# Predictions of a model fitted to DFT for known or invented materials

ML-DFT (r2SCAN) gives InTaPt2 (space group P4/mmm) a cohesive energy of 5.99 eV/atom.

ML-DFT (r2SCAN) predicts that Hf3NiIr2MgAl2 (space group Amm2) has a cohesive energy of 6.01 eV/atom.

ML-DFT (r2SCAN) gives In2GaSn12Au9 (space group Pm-3m) a cohesive energy of 3.28 eV/atom.

ML-DFT (r2SCAN) gives Ti2Fe2Ir2ZnGa (space group P-4m2) a cohesive energy of 5.17 eV/atom.